Approximate values: calculated results with some random noise added.

For N migration by the vacancy mechanism in TiC (Fm-3m, rock-salt, on C's site, paired with a vacancy of C), approximate DFT-r2SCAN gives the top of the highest hop in which the guest moves as about 4.07 eV.
We report the approximate DFT-r2SCAN top of the highest hop in which the guest moves for vacancy-mediated In diffusion on the Ge sublattice in rutile germanium dioxide (charge state -5) (remark: The guest and the vacancy have formal charges of one sign, so they may repel, and be kept together only by the definition) as 2.70 eV.
Estimated top of the highest hop in which the guest moves for vacancy-mediated N diffusion on the S sublattice in zincblende zinc sulfide (charge state +1) (approximate DFT-HSE06): about 2.64 eV.
With exchange and correlation described by approximate DFT-HSE06, the top of the highest hop in which the guest moves for vacancy-mediated As diffusion on the Si sublattice in diamond-cubic silicon (charge state -1, unpaired electrons: 2) (remark: If the spin changes on the way, to 0 unpaired electrons, the barrier in r2SCAN could be as low as 1.15 eV; If the spin changes on the way, to 0 unpaired electrons, the barrier in HSE06 could be as low as 1.19 eV) is about 1.41 eV.
Turning to vacancy-mediated Al diffusion on the Sc sublattice in bixbyite scandium oxide (charge state -3), the approximate DFT-HSE06 top of the highest hop in which the guest moves amounts to 2.25 eV.
The top of the highest hop in which the guest moves that approximate DFT-r2SCAN assigns to vacancy-mediated Fe diffusion on the Al sublattice in corundum alumina (charge state -3, unpaired electrons: 5) (remark: 1 of the search's elastic bands or relaxations gave no result, which could hide a lower path) is 2.2 eV.
If you need the top of the highest hop in which the guest moves for vacancy-mediated Sc diffusion on the Cd sublattice in zincblende cadmium telluride (charge state -1), approximate DFT-r2SCAN gives 0.8 eV.
Evaluating the top of the highest hop in which the guest moves for vacancy-mediated vanadium diffusion on the Ru sublattice in hcp ruthenium with approximate DFT-r2SCAN gives 1.30 eV.
Modelling vacancy-mediated Mn diffusion on the Ta sublattice in rocksalt tantalum carbide (remark: The lowest form has the vacancy as far from the guest as the definition allows, so they may repel, and be kept together only by the definition) with approximate DFT-r2SCAN, one finds that the top of the highest hop in which the guest moves is about 1.7 eV.
The predicted top of the highest hop in which the guest moves for Au migration by the vacancy mechanism in NiSi (Pnma, orthorhombic, on Ni's site, paired with a vacancy of Ni), using approximate DFT-r2SCAN, is 2.07 eV.
Approximate DFT-r2SCAN puts the top of the highest hop in which the guest moves for vacancy-mediated W diffusion on the Ag sublattice in fcc silver (remark: The lowest form has the vacancy as far from the guest as the definition allows, so they may repel, and be kept together only by the definition) at 1.19 eV.
System: vacancy-mediated Si diffusion on the Al sublattice in θ-alumina (charge state -2); functional: approximate DFT-HSE06; top of the highest hop in which the guest moves: about 3.7 eV.
Method: approximate DFT-HSE06; property: top of the highest hop in which the guest moves; structure: vacancy-mediated N diffusion on the O sublattice in α-quartz silica (charge state -1) (remark: At the highest saddle the closed shell isn't the lowest electronic state); value: about 4.66 eV.
In the approximate DFT-r2SCAN description of vacancy-mediated P diffusion on the N sublattice in hexagonal boron nitride (charge state +1), the top of the highest hop in which the guest moves is 4.8 eV.
Estimated top of the highest hop in which the guest moves for vacancy-mediated F diffusion on the O sublattice in corundum alumina (charge state +1) (remark: At the highest saddle the closed shell isn't the lowest electronic state) (approximate DFT-HSE06): 4.62 eV.
Our approximate DFT-HSE06 estimate of the top of the highest hop in which the guest moves for vacancy-mediated N diffusion on the As sublattice in zincblende aluminum arsenide (charge state +1) is about 3.23 eV.
